# Predictions of a model fitted to DFT for materials that may not exist (not calculations)

SrBeMnAs2 (Cmc21), (110) surface, from the bulk band edges | ML-r2SCAN+rVV10 | valence band maximum below the vacuum level: 3.67 eV